Surrogate-model predictions

- wurtzite GaN, N_i-Y_Ga pair: surrogate hybrid DFT (HSE06) complex binding energy (Y_Ga[0] + N_i[+3] ⇌ (Y_Ga–N_i)[+3], positive means attraction) 0.23 eV
- diamond cubic Si in Fd-3m, interstitial C next to interstitial Cu: surrogate hybrid DFT (HSE06) complex binding energy (C_i[-1] + Cu_i[+1] ⇌ (C_i–Cu_i)[0], positive means attraction) 1.38 eV
- beta-Ga2O3 in C2/m, Sn on Ga's site next to Y on Ga's site: ML-hybrid DFT (HSE06) complex binding energy (neutral pair from neutral constituents, positive means attraction) -0.03 eV
- 4H-CSi in P6_3mc, Sc_Si-Pd_C pair: ML-hybrid DFT (HSE06) complex binding energy (EF at the CBM, positive means attraction) -0.35 eV
- zinc blende GaSb in F-43m, Re_Ga-Mo_Ga pair: surrogate hybrid DFT (HSE06) complex binding energy (neutral pair from neutral constituents, positive means attraction) 0.25 eV
- alpha-Al2O3 in R-3c, Cu_i-Ni_Al pair: surrogate hybrid DFT (HSE06) complex binding energy (Ni_Al[-1] + Cu_i[+1] ⇌ (Ni_Al–Cu_i)[0], positive means attraction) 1.04 eV
- monoclinic HfO2 in P21/c, Te on O's site next to a vacancy of O: ML-predicted hybrid DFT (HSE06) complex binding energy (Te_O[0] + V_O[-1] ⇌ (Te_O–V_O)[-1], positive means attraction) 1.14 eV
- beta-N4Si3 in P6_3/m, H_i-Ga_Si pair: surrogate hybrid DFT (HSE06) complex binding energy (Ga_Si[-1] + H_i[+1] ⇌ (Ga_Si–H_i)[0], positive means attraction) 0.97 eV